Machine-learning estimates, not calculations

Task: estimate the ML-predicted HSE06 result for a vacancy of Si next to interstitial Cu in 4H-SiC (remark: shallow levels aren't counted).
Answer: -1/-2 level below the conduction band minimum 0.99 eV